{"compound": "bilayer Na2Sn(OH)6", "method": "ML-r²SCAN+rVV10", "remark": "this method failed a lab check", "reversible work of separation per unit interface area [J m-2]": 0.434}
{"compound": "P42/mnm titanium dioxide (100)/P21/c tantalum oxynitride (100) stack", "method": "ML-r²SCAN+rVV10 with HSE06 band edges", "hole barrier from TiO2 into TaON [eV]": -0.66}